Machine-learning estimates, not calculations

At the ML-estimated HSE06 level, the 1NN complex of an empty Ga lattice site with an interstitial Li atom in beta-Ga2O3 (space group C2/m) shows an energy gain upon v_Ga(-1) + Li_i(+1) → v_Ga–Li_i(0) of 1.69 eV. At the ML-HSE06 level, a Sr_Mo substitution beside a C_S substitution in bulk 2H-MoS2 shows a binding energy (positive if they attract) (C_S(0) + Sr_Mo(0) → C_S–Sr_Mo(0)) of 1.4 eV.